Properties predicted by machine learning for possibly hypothetical materials (not simulated directly).

ML-DFT (r2SCAN) run on NbSn2/CdZnTe2(110) finished: interface energy = 0.84 J/m²
ML-DFT (r2SCAN) run on V3Si on BP(001) finished: interface energy = 1.35 J/m²
ML-DFT (r2SCAN) run on ErH2/In2AsP(001) finished: interface energy = -0.40 J/m²
ML-DFT (r2SCAN) run on ZrOs on Ga2AsSb(001) finished: interface energy = 0.55 J/m²
ML-DFT (r2SCAN) run on VNi3/AlGaN2(0001) finished: interface energy = 2.01 J/m²
ML-DFT (r2SCAN) run on W5Si3 on InAs(001) finished: interface energy = 1.48 J/m²
ML-DFT (r2SCAN) run on La3Se4/3C-SiC(001) finished: interface energy = 2.00 J/m²
ML-DFT (r2SCAN) run on WNi4/Si(110), with interfacial Sb finished: interface energy = -0.14 J/m²
ML-DFT (r2SCAN) run on ZrGe2/InAlAs2(110) finished: interface energy = 0.58 J/m²
ML-DFT (r2SCAN) run on LaSi2/GaSb(110) finished: interface energy = -0.08 J/m²
ML-DFT (r2SCAN) run on Ru/AlGaN2(0001) finished: interface energy = 2.37 J/m²
ML-DFT (r2SCAN) run on ErSb/AlN(0001) finished: interface energy = 1.48 J/m²
ML-DFT (r2SCAN) run on Ni5Ga3/6H-SiC(0001) finished: interface energy = 1.45 J/m²
ML-DFT (r2SCAN) run on ZrGa2/O-terminated diamond(110) finished: interface energy = -2.18 J/m²
ML-DFT (r2SCAN) run on Cr3Ga/Ga2AsSb(001) finished: interface energy = 1.59 J/m²
ML-DFT (r2SCAN) run on Ir2P on Ge(110) finished: interface energy = 0.62 J/m²
ML-DFT (r2SCAN) run on TaB/GaSb(001) finished: interface energy = 1.98 J/m²
ML-DFT (r2SCAN) run on Zr3Cu4Si2/6H-SiC(000-1) finished: interface energy = 1.01 J/m²
ML-DFT (r2SCAN) run on PtSn2/AlN(000-1) finished: interface energy = 1.93 J/m²
ML-DFT (r2SCAN) run on V3Pd/4H-SiC(000-1) finished: interface energy = 1.43 J/m²
ML-DFT (r2SCAN) run on Pd/In2AsP(110) finished: interface energy = -1.83 J/m²
ML-DFT (r2SCAN) run on Ni2In/c-BN(001) finished: interface energy = 4.21 J/m²
ML-DFT (r2SCAN) run on YH2/AlGaN2(10-10) finished: interface energy = 0.52 J/m²
ML-DFT (r2SCAN) run on PtZn/ZnO(000-1) finished: interface energy = 1.33 J/m²